# Learned estimates of DFT results for materials that may not exist (not first-principles results)

We ran ML-r2SCAN+rVV10 on BaSrIn₂Se₅ [P2₁/c] (evaluated at temperature T = 300 K) and found that its isotopically pure lattice thermal conductivity is 0.69 W/(m K).

We ran ML-r2SCAN on SrYAgS3 [Cmcm] (at 300 K) and found that its isotopically pure lattice thermal conductivity is 1.44 W/(m K).

We ran ML-r2SCAN+rVV10 on C₈H₁₂N₈O₅ [P1̄] (evaluated at temperature T = 300 K) and found that its isotopically pure lattice thermal conductivity is 1.89 W/(m K).

We ran ML-r2SCAN on Ba₂Ni(PO₄)₂ [C2/m] (evaluated at temperature T = 300 K) and found that its isotopically pure lattice thermal conductivity is 2.93 W/(m K).